Q: What does ML-r2SCAN+rVV10 give for glassy Hf0.72Si0.28OxNy (N/(N+O) = 0.05) (remark: a learned potential made the glass)?
A: The mass density (ρ) is 7.50 g/cm3.

Task: estimate the ML-r2SCAN+rVV10 result for Bi(0001) on an O-ended delafossite-structured PtCoO2(0001) substrate (remark: this method failed a lab check).
Answer: work of separation 1.55 J/m^2

Q: What does ML-DFT (r2SCAN) give for InHf2O4 (No. 41)?
A: The formation energy from the elements is -3.07 eV/atom.

Q: What does ML-PBEsol+SOC give for Ta12Nb16Cr3W (No. 3)?
A: The electrical resistivity at 300 K is 41.4 μΩ·cm.

Q: What does ML-r2SCAN+rVV10 give for monolayer phosphorene on NbSe2?
A: The rigid work of separation is 0.31 J/m^2.

Task: estimate the ML-DFT (r2SCAN) result for a neutral Os vacancy in OsIrO4 (I41md) (Os-rich).
Answer: ΔE_f 3.27 eV

Q: What does ML-DFT (PBEsol) give for AgPTe (No. 62)?
A: The formation energy from the elements is 0.07 eV/atom.

Task: estimate the ML-DFT (r2SCAN) result for MgCoPtO4 (110) (No. 74) (from the bulk band edges).
Answer: ionization potential 4.88 eV

Task: estimate the ML-DFT (r2SCAN) result for HfMg2TiZn2Si2N8 (P21/m).
Answer: direction-averaged phonon thermal conductivity of the isotopically pure crystal at 300 K from the Boltzmann transport equation with r2SCAN 12.6 W/m-K

Q: What does ML-DFT (r2SCAN) give for ZrMoN (110) (No. 129)?
A: The ΔE_N* (r2SCAN) is -2.07 eV.

Task: estimate the ML-r2SCAN with HSE06 band edges result for a F dopant on an O site (F_O) in La5O2NS4 (No. 12) (remark: further charges may be stable).
Answer: (-1/0) acceptor level above the valence band 2.44 eV

Task: estimate the ML-DFT (r2SCAN) result for MgMo2O7 (No. 5) (at a temperature of 300 K).
Answer: lattice thermal conductivity κ_l in the absence of isotopic disorder 1.41 W/m-K

Q: What does ML-DFT (r2SCAN) give for Ba3Rh(CN)3 (No. 176)?
A: The average linear thermal expansion coefficient at 300 K is 10.9 ×10⁻⁶ K⁻¹.

Q: What does ML-DFT (r2SCAN) give for KMgF3 (No. 166)?
A: The elastic shear modulus is 39.3 GPa.

Q: What does ML-r2SCAN+rVV10 with HSE06 band edges give for Mo(110) on Pb-ended PbTiO3(100) (tetragonal perovskite structure)?
A: The φ_Bn is 0.69 eV.

Task: estimate the ML-r2SCAN+rVV10 with HSE06 band edges result for MoSe2 monolayer contacted by CuZn(110) (remark: this method failed a lab check).
Answer: φ_Bn 0.58 eV